## FrSr2IO6 (space group P4/nmm)
ML-r2SCAN results
effective mass of electrons: 0.5 mₑ

## Mg8Bi (space group Cmcm), (110) face
ML-r2SCAN results
E_surf: 0.6 J m-2

## Mg5SeS4 (space group I4/mmm), S-site F (FS)
ML-r2SCAN with HSE06 band edges results
remark: further charges may be stable
(+1/0) donor level above the valence band: 3.4 eV

## CsAgSe (space group Pnma)
ML-r2SCAN results
remark: without LO-TO splitting
maximum zone-center phonon frequency (no LO-TO splitting): 228 cm⁻¹

## film of hexagonal AlB2(10-11) on cubic ZrO2(111)
ML-r2SCAN+rVV10 with HSE06 band edges results
remark: this method failed a lab check
electron barrier height: 1.0 eV

## CsLaRu4As4 (space group P4/mmm)
ML-r2SCAN results
bulk modulus: 68 GPa

## Al0.59Si0.22Zr0.19O1.12N0.39 glass
ML-r2SCAN with HSE06's shift results
remark: a learned potential made the glass; this method failed a lab check
predicted Tauc gap: 4.3 eV

## C2/c Lu2SiO5(10-1) on R-3m Ba3V2O8(0001)
ML-r2SCAN+rVV10 with HSE06 band edges results
ΔEv (Lu2SiO5 relative to Ba3V2O8): 0.4 eV